All results below come from a machine-learned surrogate that estimates what the named method would give; none is a calculation or measurement. Some random noise has been added.

Checked the surrogate hybrid DFT (HSE06) E_bind (neutral defects, isolated defects minus complex) for a defect pair of a vacancy on the O sublattice and a vanadium interstitial in C-type O3Sc2 and got about 1.2 eV.
[surrogate hybrid DFT (HSE06)] The pairing energy (positive = bound) for neutral pair from neutral constituents for the Li–Hf complex ($\mathrm{Li_{i}}$–$\mathrm{Hf_{i}}$) in ferroelectric orthorhombic HfO$_{2}$ is about -0.1 eV.
With exchange and correlation described by surrogate hybrid DFT (HSE06), the binding energy (positive if they attract) (between neutral defects) for a defect pair of a Sn dopant on a Ti site and the Pt interstitial in rutile (titanium dioxide) is 0.36 eV.
The E_bind for neutral defects (positive = bound) that surrogate hybrid DFT (HSE06) assigns to Cd on Ca's site next to interstitial Mn in CaF2 (Fm-3m) is 0.9 eV.
Evaluating the binding energy (positive if they attract) (between neutral defects) for a Be–P defect pair (Be_Sn–P_O) in tetragonal stannous oxide with surrogate hybrid DFT (HSE06) gives 0.6 eV.
The surrogate hybrid DFT (HSE06) E_bind (positive if bound) for neutral defects for F on Te's site next to interstitial Au in zinc-blende CdTe (F-43m) is about 1.1 eV.
The surrogate hybrid DFT (HSE06) number for the binding energy for neutral defects (energy released on pairing) of a Cu_W-Al_i pair in 2H-WS2 (P6_3/mmc) is 2.5 eV.
The surrogate hybrid DFT (HSE06) value of the binding energy Eb (neutral pair from neutral constituents, isolated defects minus complex) for the (Pd_i–Zn_Ga) defect complex in zinc blende GaP (F-43m, No. 216) is 1.92 eV.
Density functional theory with surrogate hybrid DFT (HSE06) puts the binding energy (positive if they attract) (between neutral defects) for the Cl-N pair (Cl_O–N_i) in theta-aluminum oxide at 2.3 eV.
Estimated E<sub>b</sub> (positive means attraction) for neutral defects for Li on Ti's site next to interstitial N in anatase TiO2 (I41/amd) (surrogate hybrid DFT (HSE06)): 2.3 eV.
Surrogate hybrid DFT (HSE06) puts the binding energy (positive if they attract) (between neutral defects) for the Ta_Si–Ba_N center in orthorhombic Si2N2O (Cmc21, #36) at about 4.6 eV.
Modelling the Cu-Ta pair (Cu_i–Ta_Ce) in fluorite CeO2 with surrogate hybrid DFT (HSE06), one finds that the Eb for neutral defects (> 0 is attractive) is 1.32 eV.
The table lists the surrogate hybrid DFT (HSE06) binding energy (separated minus paired, all defects neutral) for an empty Mo lattice site and a single gallium atom replacing Te side by side in MoTe₂ monolayer as about 1.4 eV.
